# Learned estimates of DFT results for materials that may not exist

ML-r²SCAN+rVV10 with HSE06 band edges run on Sr₆MgZn₃Se₁₀ (P4̄3m), Li_{Sr} center, at the defect's most favorable μ limit (remark: further charges may be stable) finished: defect formation energy at mid-gap = 0.22 eV